Values estimated by a neural network for possibly hypothetical materials:

ML-PBEsol + spin-orbit coupling gives Ga2Nb3 (space group I4/mmm) a bulk resistivity at room temperature of 21.8 uOhm cm.

ML-PBEsol + spin-orbit coupling predicts that Pt2Co2ZrHf (space group Fd-3m) has a bulk resistivity at room temperature of 49 uOhm cm.

ML-r²SCAN gives IrZrSi (space group I41md) a bulk resistivity at room temperature of 98 uOhm cm.

ML-PBEsol + spin-orbit coupling predicts that ZnCu3Pt2 (space group Cmmm) has a bulk resistivity at room temperature of 4.8 uOhm cm.

ML-r²SCAN gives Bi2PdMg2 (space group Ibam) a bulk resistivity at room temperature of 49 uOhm cm.

ML-r²SCAN predicts that Sc2SnB2 (space group I4/mmm) has a bulk resistivity at room temperature of 18.7 uOhm cm.

ML-GGA-PBEsol predicts that ZnScGe (space group Pnma) has a bulk resistivity at room temperature of 36.5 uOhm cm.

ML-r²SCAN predicts that SnS4 (space group P4/mcc) has a bulk resistivity at room temperature of 57 uOhm cm.